Estimates from a network trained on simulations for real and hypothetical materials (not first-principles results).

Compound; Functional; Remark; Density [g/cm³]
glassy Al23.5Ca18.9Si2.7O45.6N9.3; ML-r2SCAN+rVV10; a learned potential made the glass; 2.96
glassy tantalum-germanium-selenium (19 at.% Ta, 54 at.% Ge and 27 at.% Se); ML-r2SCAN+rVV10; a learned potential made the glass; 6.87
amorphous Si84Mo16 oxynitride with 48% N; ML-r2SCAN+rVV10; a learned potential made the glass; 3.24
glassy Si22.3Al13.2B5.8O29.9N28.8; ML-r2SCAN+rVV10; a learned potential made the glass; 2.78